ML-r2SCAN+rVV10 with HSE06 band edges gives a cubic KMgF$_{3}$(100)/rhombohedral Ag$_{3}$AsSe$_{3}$(11$\bar{2}$0) heterostructure a ΔE$_{v}$ (KMgF$_{3}$ relative to Ag$_{3}$AsSe$_{3}$) of -4.6 eV.